Predictions of a model fitted to DFT for real and hypothetical materials

When La (111) bonded to TiO2-terminated BaTiO₃ (001) (cubic perovskite type) is calculated with ML-r²SCAN+rVV10 with HSE06 band edges, the n-type Schottky barrier height is -0.15 eV.
When Cr (110) bonded to Y₂Si₂O₇ (111) (thortveitite type) is calculated with ML-r²SCAN+rVV10 with HSE06 band edges, the n-type Schottky barrier height is 1.94 eV.
We ran ML-r²SCAN+rVV10 with HSE06 band edges on Ru (0001) bonded to TiO₂ (100) (rutile structure) and found that its n-type Schottky barrier height is 0.50 eV.
When Hf (0001) bonded to LaAlO₃ (10−10) (rhombohedral perovskite type) is calculated with ML-r²SCAN+rVV10 with HSE06 band edges, the n-type Schottky barrier height is 1.23 eV.